Surrogate-model predictions

{"formula": "c-indium oxide", "case": "Mg-Cr pair (Mg_In–Cr_i)", "xc": "surrogate HSE06", "binding energy (positive if they attract) (between neutral defects) [eV]": 2.73}
{"formula": "sinoite (disilicon dinitride oxide)", "case": "C-Ta pair (C_N–Ta_Si)", "xc": "ML-HSE06", "binding energy (positive if they attract) (between neutral defects) [eV]": 3}
{"formula": "theta-alumina", "case": "Mg-Na pair (Mg_Al–Na_Al)", "xc": "ML-HSE06", "binding energy (positive if they attract) (Mg_Al(-1) + Na_Al(-1) → Mg_Al–Na_Al(-2)) [eV]": -0.19}
{"formula": "monoclinic zirconia", "sg": "P2_1/c", "case": "F-Cr pair (F_O–Cr_i)", "xc": "ML-predicted HSE06", "binding energy (positive if they attract) (F_O(+1) + Cr_i(+1) → F_O–Cr_i(+2)) [eV]": -0.18}
{"formula": "4H-silicon carbide", "sg": "P6_3mc", "case": "Bi-Se pair (Bi_C–Se_C)", "xc": "ML-HSE06", "binding energy (positive if they attract) (Bi_C(-1) + Se_C(+1) → Bi_C–Se_C(0)) [eV]": 0.5}
{"formula": "wurtzite aluminum nitride", "case": "O-O pair (O_N–O_N)", "xc": "ML-estimated HSE06", "binding energy (positive if they attract) (between neutral defects) [eV]": 1.51}
{"formula": "zinc-blende AlAs", "sg": "F-43m", "case": "K on Al's site next to a vacancy of Al", "xc": "ML-HSE06", "binding energy (positive if they attract) (K_Al(0) + v_Al(+1) → K_Al–v_Al(+1)) [eV]": 1.92}
{"formula": "HfZrO4", "sg": "Pc", "case": "Na on Zr's site next to Y on Hf's site, an ordered alloy", "xc": "ML-predicted HSE06", "binding energy (positive if they attract) (Fermi level at mid-gap) [eV]": -0.38}
{"formula": "wurtzite BeO", "sg": "P63mc", "case": "As on O's site next to Lu on Be's site", "xc": "surrogate HSE06", "binding energy (positive if they attract) (As_O(+2) + Lu_Be(+1) → As_O–Lu_Be(+3)) [eV]": -0.19}
{"formula": "rutile tin dioxide", "sg": "P4_2/mnm", "case": "Ca-La pair (Ca_Sn–La_Sn)", "xc": "surrogate HSE06", "binding energy (positive if they attract) (Ca_Sn(0) + La_Sn(+1) → Ca_Sn–La_Sn(+1)) [eV]": 1.66}
{"formula": "wurtzite gallium nitride", "sg": "P6_3mc", "case": "Se-Li pair (Se_N–Li_i)", "xc": "estimated HSE06", "binding energy (positive if they attract) (between neutral defects) [eV]": -0.35}
{"formula": "α-quartz silica", "case": "S-F pair (S_O–F_i)", "xc": "estimated HSE06", "binding energy (positive if they attract) (Fermi level at mid-gap) [eV]": 0.57}
{"formula": "β-gallium oxide", "case": "Mo-Ti pair (Mo_Ga–Ti_Ga)", "xc": "ML-estimated HSE06", "binding energy (positive if they attract) (Mo_Ga(+1) + Ti_Ga(+1) → Mo_Ga–Ti_Ga(+2)) [eV]": -0.32}
{"formula": "orthorhombic hafnium oxide (HfO2)", "sg": "Pca2_1", "case": "N-N pair (N_O–N_O)", "xc": "ML-estimated HSE06", "binding energy (positive if they attract) (N_O(+2) + N_O(+2) → N_O–N_O(+4)) [eV]": 2.84}
{"formula": "zinc-blende InP", "sg": "F-43m", "case": "Hf on In's site next to interstitial Mn", "xc": "surrogate HSE06", "binding energy (positive if they attract) (Hf_In(+1) + Mn_i(0) → Hf_In–Mn_i(+1)) [eV]": 0.16}
{"formula": "rocksalt magnesium oxide", "case": "Sn-N pair (Sn_Mg–N_i)", "xc": "surrogate HSE06", "binding energy (positive if they attract) (Fermi level at the valence band's top) [eV]": -2}